Machine-learning estimates for possibly hypothetical materials (not calculations):

crystal & space group & case & theory & migration barrier [eV] \\
\hline
Sr₃SmCoO₆ & R3̄c, rhombohedral & migration of the strontium interstitial, ion charge: 2, path: the easiest & ML-r2SCAN on a learned potential's paths & 0.44 \\
CaRhGa₃ & Cmcm, orthorhombic & gallium vacancy (V_Ga) diffusion, path: the easiest & ML-r2SCAN on a learned potential's paths & 0.69 \\
LiCuSb₂ & Cmcm, orthorhombic & lithium vacancy (V_Li) diffusion, path: the easiest & ML-r2SCAN on a learned potential's paths & 0.57 \\
Dy2CuGe4O12 & P-1 & Cu migration by the vacancy mechanism, charge: 2, path: the easiest & ML-r2SCAN on a learned potential's paths & 1.84 \\
NiCl2 & R-3m & Ni migration by the interstitial mechanism, charge: 2, path: the easiest & ML-r2SCAN+U+rVV10 on a learned potential's paths & 1.25 \\
BaZrMoO₆ & P3̄1c, trigonal & barium vacancy (V_Ba) diffusion, ion charge: 2, path: the easiest & ML-HSE06 on a learned potential's paths & 1.88 \\
Fe₄Al₃Ge & Pmmm, orthorhombic & migration of the iron interstitial, path: the easiest & ML-r2SCAN on a learned potential's paths & 0.57 \\
Sr2Te3O8 & C2/c & O migration by the vacancy mechanism, charge: 3, path: the easiest & ML-HSE06 on a learned potential's paths & 0.53 \\
VTa₂O₆ & Pbam, orthorhombic & migration of the vanadium interstitial, ion charge: 2, path: the easiest & ML-r2SCAN on a learned potential's paths & 1.60 \\
C₁₃H₁₄BrNO₂S₂ & P1̄, triclinic & migration of the bromine interstitial, ion charge: 2, path: the easiest & ML-HSE06 on a learned potential's paths & 0.64 \\
Cu₂ZnBS₄ & Pmn2₁, orthorhombic & migration of the copper interstitial, ion charge: 1, path: the easiest & ML-r2SCAN on a learned potential's paths & 0.16 \\
TiB₃ & I4/mmm, tetragonal & migration of the boron interstitial, path: the easiest & ML-r2SCAN on a learned potential's paths & 0.40 \\
MnGeTe2 & R3m & Mn migration by the vacancy mechanism, charge: 2, path: the easiest & ML-HSE06 on a learned potential's paths & 0.74 \\
Ge₅Pt₁₀Au₂ & P3̄, trigonal & migration of the germanium interstitial, path: the easiest & ML-r2SCAN on a learned potential's paths & 0.87 \\
Zr2Rh3Sn2 & R3m & Sn migration by the interstitial mechanism, path: the easiest & ML-r2SCAN on a learned potential's paths & 0.70 \\
titanium disilicide & Cmcm, orthorhombic & silicon vacancy (V_Si) diffusion, path: the easiest & ML-r2SCAN on a learned potential's paths & 0.33 \\